As2 Se6 Tl2 Zn2 (C2/m, No. 12) by ML-r2SCAN and r2SCAN+rVV10 -> electronic permittivity 9
In1 Rb3 Se6 Te2(211) slab (Imma, No. 74) by ML-RPBE -> adsorption energy of C by RPBE 4.4 eV
K3 S6 Sb2 Sc1 (C2/m, No. 12) by ML-r2SCAN+rVV10 -> hole mass 0.7 m_e
O9 Te1 W2(110) slab (Im-3, No. 204) by ML-r2SCAN+rVV10 -> surface energy 1.0 J/m²
glassy Ti₀.₂₂Te₀.₄₄S₀.₃₄ by ML-r2SCAN+rVV10 (remark: a learned potential made the glass) -> density 4.5 g/cm³
O5 Te1 Zr1 (C2/c, No. 15) by ML-r2SCANh -> electronic permittivity 4.0
Mo3Si on diamond(001) by ML-DFT (r2SCAN) -> interface energy 4.3 J/m²
1L MoSi₂N₄/Nb₂CS₂ by ML-r2SCAN+rVV10 -> unrelaxed work of separation 0.3 J/m²